InAs/In₀.₇₅Ga₀.₂₅As₀.₃₁₂₅P₀.₆₈₇₅ heterojunction, coherently strained to (001)-oriented In₀.₆₂₅Al₀.₃₇₅As by ML-HSE06+SOC (remark: this method failed a lab check) → conduction-band offset (In₀.₇₅Ga₀.₂₅As₀.₃₁₂₅P₀.₆₈₇₅ minus InAs) 0.37 eV
InSb/Al₀.₁₂₅In₀.₈₇₅Sb heterojunction, coherently strained to (001)-oriented InSb by ML-HSE06+SOC (remark: this method failed a lab check) → conduction-band offset (In₀.₈₇₅Al₀.₁₂₅Sb minus InSb) 0.12 eV
Ga₀.₆₂₅Al₀.₃₇₅Sb/In₀.₆₂₅Al₀.₁₈₇₅Ga₀.₁₈₇₅As₀.₁₂₅Sb₀.₈₇₅ heterojunction, coherently strained to (001)-oriented AlAs₀.₂₅Sb₀.₇₅ by ML-HSE06+SOC (remark: this method failed a lab check) → conduction-band offset (In₀.₆₂₅Al₀.₁₈₇₅Ga₀.₁₈₇₅As₀.₁₂₅Sb₀.₈₇₅ minus Al₀.₃₇₅Ga₀.₆₂₅Sb) -0.41 eV
Ge/Si0.125Ge0.875 on Si(001) by ML-HSE06+SOC (remark: this method failed a lab check) → conduction-band offset (Si₀.₁₂₅Ge₀.₈₇₅ minus Ge) -0.06 eV
Zn₀.₆₂₅Mg₀.₃₇₅S₀.₅₆₂₅Se₀.₄₃₇₅/InAs heterojunction, coherently strained to (110)-oriented GaP₀.₁₂₅Sb₀.₈₇₅ by ML-HSE06+SOC (remark: this method failed a lab check) → conduction-band offset (InAs minus Zn₀.₆₂₅Mg₀.₃₇₅S₀.₅₆₂₅Se₀.₄₃₇₅) -0.63 eV
AlP0.5625Sb0.4375/GaAs on InP(001) by ML-HSE06+SOC (remark: this method failed a lab check) → conduction-band offset (GaAs minus AlP₀.₅₆₂₅Sb₀.₄₃₇₅) -0.31 eV
GaSb/Ga₀.₁₂₅Al₀.₈₇₅N heterojunction, coherently strained to (0001)-oriented In₀.₃₇₅Al₀.₆₂₅N by ML-HSE06+SOC (remark: this method failed a lab check) → conduction-band offset (Al₀.₈₇₅Ga₀.₁₂₅N minus GaSb) 0.57 eV
AlP/Al0.8125Ga0.1875As0.1875P0.8125 on GaAs(001) by ML-HSE06+SOC (remark: this method failed a lab check) → conduction-band offset (Al₀.₈₁₂₅Ga₀.₁₈₇₅As₀.₁₈₇₅P₀.₈₁₂₅ minus AlP) 0.15 eV
Ga₀.₅In₀.₅Sb/In₀.₄₃₇₅Al₀.₅₆₂₅As₀.₆₈₇₅Sb₀.₃₁₂₅ heterojunction, coherently strained to (001)-oriented In₀.₂₅Al₀.₇₅Sb by ML-HSE06+SOC (remark: this method failed a lab check) → conduction-band offset (In₀.₄₃₇₅Al₀.₅₆₂₅As₀.₆₈₇₅Sb₀.₃₁₂₅ minus In₀.₅Ga₀.₅Sb) 0.03 eV
Hg₀.₃₁₂₅Mg₀.₆₈₇₅Se₀.₁₈₇₅Te₀.₈₁₂₅/CdTe heterojunction, coherently strained to (001)-oriented Cd₀.₃₇₅Mg₀.₆₂₅Te by ML-HSE06+SOC (remark: this method failed a lab check) → conduction-band offset (CdTe minus Hg₀.₃₁₂₅Mg₀.₆₈₇₅Se₀.₁₈₇₅Te₀.₈₁₂₅) 0.05 eV
InP₀.₁₈₇₅As₀.₈₁₂₅/Al₀.₆₈₇₅Ga₀.₃₁₂₅As₀.₃₇₅Sb₀.₆₂₅ heterojunction, coherently strained to (001)-oriented GaAs by ML-HSE06+SOC (remark: this method failed a lab check) → conduction-band offset (Al₀.₆₈₇₅Ga₀.₃₁₂₅As₀.₃₇₅Sb₀.₆₂₅ minus InAs₀.₈₁₂₅P₀.₁₈₇₅) 0.69 eV
InAs/In0.75Al0.25As0.125Sb0.875 on InSb(110) by ML-HSE06+SOC (remark: this method failed a lab check) → conduction-band offset (In₀.₇₅Al₀.₂₅As₀.₁₂₅Sb₀.₈₇₅ minus InAs) 0.98 eV
Al₀.₉₃₇₅In₀.₀₆₂₅P/MgSe heterojunction, coherently strained to (001)-oriented InP by ML-HSE06+SOC (remark: this method failed a lab check) → conduction-band offset (MgSe minus In₀.₀₆₂₅Al₀.₉₃₇₅P) 0.60 eV
Hg₀.₆₂₅Cd₀.₃₇₅S₀.₁₂₅Te₀.₈₇₅/Al₀.₁₈₇₅In₀.₈₁₂₅Sb heterojunction, coherently strained to (001)-oriented In₀.₈₁₂₅Al₀.₁₈₇₅Sb by ML-HSE06+SOC (remark: this method failed a lab check) → conduction-band offset (In₀.₈₁₂₅Al₀.₁₈₇₅Sb minus Hg₀.₆₂₅Cd₀.₃₇₅S₀.₁₂₅Te₀.₈₇₅) 0.56 eV
In₀.₁₂₅Al₀.₃₁₂₅Ga₀.₅₆₂₅Sb/Ga₀.₄₃₇₅Al₀.₅₆₂₅Sb heterojunction, coherently strained to (001)-oriented InP by ML-HSE06+SOC (remark: this method failed a lab check) → conduction-band offset (Al₀.₅₆₂₅Ga₀.₄₃₇₅Sb minus In₀.₁₂₅Al₀.₃₁₂₅Ga₀.₅₆₂₅Sb) -0.03 eV
In0.6875Al0.25Ga0.0625As/Al0.75Ga0.25As0.375Sb0.625 on GaAs0.375Sb0.625(110) by ML-HSE06+SOC (remark: this method failed a lab check) → conduction-band offset (Al₀.₇₅Ga₀.₂₅As₀.₃₇₅Sb₀.₆₂₅ minus In₀.₆₈₇₅Al₀.₂₅Ga₀.₀₆₂₅As) 0.84 eV